Machine-learning estimates, not calculations

[estimated r2SCAN+rVV10] P6/mmm LaCu2(10-11) on Fm-3m NaCl(110) (remark: this method failed a lab check: work of separation): ideal work of separation (W_sep) = 0.6 J/m²